Learned estimates of DFT results for materials that may not exist (not simulated directly).

ML-r²SCAN+rVV10 shifted to the HSE06 gap run on Ba3O2S [P-3m1] finished: c-axis refractive index at 589 nm = 2.11
ML-r²SCAN shifted to the HSE06 gap run on tetragonal InMnNd₃S₇ [No. 88] finished: c-axis refractive index at 589 nm = 2.69